{"compound": "Cu16Ga15SbTe16S16", "space_group": "No. 1", "method": "ML-r2SCAN", "static dielectric constant": 12.6}
{"compound": "C2/m Sc2Si2O7(110)/Fm-3m Li2O(111) heterojunction", "method": "ML-r2SCAN+rVV10 with HSE06 band edges", "barrier height for holes going from Sc2Si2O7 to Li2O [eV]": -1.50}
{"compound": "fluorine in platinum at 650 K", "method": "ML-r2SCAN", "free energy of solute segregation to grain boundaries [eV]": -0.62}
{"compound": "amorphous AsSeS (atomic ratio As:Se:S = 27:10:63)", "method": "ML-r2SCAN+D3", "remark": "a learned potential made the glass", "energy of formation (E_form) [eV/atom]": 0.00}